HgMg2ZnSe4 (Pmma) by ML-r2SCAN+rVV10 -> bulk modulus B 55 GPa
Ti₄H₄BrCsN₂O₃ (P2₁/c) by ML-r2SCAN+rVV10 (remark: without LO-TO splitting) -> maximum zone-center phonon frequency (no LO-TO splitting) 2609 cm-1
glassy Si₂₄.₈Al₁₅.₉O₃₀.₈N₂₈.₅ by ML-r2SCAN+rVV10 (remark: a learned potential made the glass) -> formation energy per atom (E_form) -2.07 eV per atom
SrFePdSi (P-3m1) by ML-r²SCAN -> plasma energy 4.10 eV
F-43m InAs(100) on P-3m1 SnS2(0001) by ML-r2SCAN+rVV10 (remark: this method failed a lab check) -> ideal work of separation 0.32 J/m^2
Rb₆CaCl₈ (Fm3̄m) by ML-r2SCAN+rVV10 -> me* 0.46 m_0
InGaAs₂–a-Hf₀.₆Ta₀.₄O₂.₂ interface by ML-r2SCAN with hybrid band edges (remark: a learned potential made the glass; this method failed a lab check) -> ΔEc (Hf₀.₆Ta₀.₄O₂.₂ minus InGaAs₂) 2.47 eV
Sc₁₃In₅Ag₃ (Pmmm) by ML-r²SCAN -> bulk modulus B 72 GPa
TaRuGe(112) (Pnma) by ML-r²SCAN -> energy of hydrogen adsorption with the regularized-restored SCAN (r²SCAN) functional -0.91 eV
tetragonal germanium dioxide (110)/indium oxide (100) stack by ML-r2SCAN+rVV10 with HSE06 band edges -> valence band discontinuity ΔEv (positive if higher in GeO₂) -0.61 eV
SrGe₇P₁₂ (R3̄) by ML-r²SCAN -> me* 0.82 m_0
InGaSb₂(001) [zincblende (100)] covered by CuAu₃(100) by ML-r2SCAN+rVV10 with HSE06 band edges (remark: this method failed a lab check) -> φBn 0.09 eV
CaZn₃S₄ (P4̄3m), substitutional Ta on the Zn site (Ta(Zn)) by ML-r2SCAN with HSE06 band edges (remark: further charges may be stable) -> (-/0) acceptor level above the valence band 3.24 eV
crystalline TaAlN₂ electrode on a-Al₂O₃, with 4.5 O/nm² at the interface by ML-r²SCAN (remark: a learned potential made the glass; this method failed a lab check) -> eWF 4.25 eV
Na₂TaNb₃O₈ (Pmmn) by ML-HSE -> predicted VBM–CBM gap 2.01 eV
copper zinc germanium sulfide (110)/silicon(110) stack, lattice match 2 by ML-r2SCAN+rVV10 with HSE06 band edges -> valence band discontinuity ΔEv (positive if higher in Cu₂ZnGeS₄) -0.48 eV
BaZr4Ga2Si4Sn2 (C2/m), (100) surface by ML-r2SCAN+rVV10 -> E_vac − EF 3.21 eV
Nd₂AmZn₉As₉ (P6₃/mmc) by ML-r²SCAN -> heat of formation -0.64 eV per atom
germanium–a-Be₀.₈Al₀.₂O₁.₁ interface by ML-r2SCAN with hybrid band edges (remark: a learned potential made the glass; this method failed a lab check) -> ΔEc (Be₀.₈Al₀.₂O₁.₁ minus Ge) 3.78 eV
ZrRe₆B₃ (P6₃mc) by ML-r²SCAN -> bulk modulus B 332 GPa
Ca in Cu at 650 K by ML-r²SCAN -> free energy of grain boundary segregation -1.36 eV
cobalt(101̄0)–monolayer zirconium diselenide interface by ML-r2SCAN+rVV10 -> unrelaxed work of adhesion 1.30 J/m^2
Fe₃Al₂Si₄(001) deposited on NbRu(101), lattice match 2 by ML-r2SCAN+rVV10 (remark: this method failed a lab check) -> ideal work of separation 4.24 J/m^2
Ca₂MgO₃ (C2/m) by ML-r2SCAN+rVV10 -> modulus of elasticity in shear 90 GPa
Sb₄SeS₅ (Pmn2₁) by ML-r2SCAN+rVV10 -> bulk modulus B 25.7 GPa
CaSi2Se5 (Pbam), at 300 K by ML-r²SCAN -> κL (isotopically pure) 1.13 W m-1 K-1
Na₅TbMo₄O₁₆ (R3m), vacancy on the Mo sublattice (V(Mo)) by ML-r2SCAN with HSE06 band edges (remark: further charges may be stable; 4f levels left out) -> (-/0) acceptor level above the valence band 3.14 eV
Pm-3m RuAl(100) on P21/c Ag2SiS3(001) by ML-r2SCAN+rVV10 (remark: this method failed a lab check) -> ideal work of separation 2.63 J/m^2
Ta (Im3̄m), Cu at infinite dilution by ML-r²SCAN -> solution energy relative to the elemental solute 0.69 eV
Y₂Zr₂O₇ (Fd3̄m), O vacancy (V(O)) diffusion, ion charge: -2, path: the easiest by ML-HSE06 on a learned potential's paths -> migration energy barrier 0.62 eV
amorphous B53K38P9 oxide by ML-r2SCAN with HSE06's shift (remark: a learned potential made the glass; this method failed a lab check) -> predicted optical band gap (Tauc) 6.53 eV
Ti3O3N2 (Cm), interstitial O, in the growth that favours it most by ML-r2SCAN with HSE06 band edges (remark: further charges may be stable) -> defect formation energy at mid-gap 3.10 eV